| Formula | Method | Remark | Young's modulus of elasticity [GPa] |
|---|---|---|---|
| a-Al₃₅.₇Nb₃.₁O₆₁.₂ | ML-r²SCAN+rVV10 | a learned potential made the glass | 159 |